Rough figures, taken from calculations and perturbed at random

BAs (F-43m), Ti migration by the interstitial mechanism, zinc-blende, charge +1, unpaired electrons: 3 | approximate r²SCAN (remark: If the spin changes on the way, to 1 unpaired electrons, the barrier in r2SCAN could be as low as 2.75 eV; If the spin changes on the way, to 1 unpaired electrons, the barrier in HSE06 could be as low as 2.76 eV) | 3D migration barrier 3.58 eV
zircon-type HfSiO$_4$, migration of the platinum interstitial, +2 charge state | approximate r²SCAN | migration barrier along [0 0 1] 1.01 eV
bixbyite Y$_2$O$_3$, yttrium-vacancy-assisted migration of yttrium-site gallium, -3 charge state | approximate r²SCAN | 3D migration barrier 2.23 eV
wurtzite GaN, gallium-vacancy-assisted migration of gallium-site beryllium, -4 charge state | approximate r²SCAN (remark: The guest and the vacancy have formal charges of one sign, so they may repel, and be kept together only by the definition) | barrier to migration along the (0 0 1) plane 2.05 eV
TiO2 (I41/amd), H migration by the interstitial mechanism, anatase, charge +1 | approximate r²SCAN | barrier to migration along the (0 0 1) plane 0.69 eV
bixbyite In$_2$O$_3$, migration of the lanthanum interstitial, +3 charge state | approximate HSE | 3D migration barrier 2.13 eV
wurtzite BeO, migration of the palladium interstitial, neutral | approximate r²SCAN | barrier to migration along the (0 0 1) plane 0.74 eV